Within ML-r2SCAN meta-GGA, Al$_{4}$Fe$_{6}$In$_{4}$Zn$_{5}$ in Pmmn, orthorhombic is found to have a plasmonic quality factor −ε$_{1}$/ε$_{2}$ at 633 nm of 0.10.
CaGePdPt in F$\bar{4}$3m, cubic was studied in ML-r2SCAN meta-GGA, where its plasmonic quality factor −ε$_{1}$/ε$_{2}$ at 633 nm equals 0.40.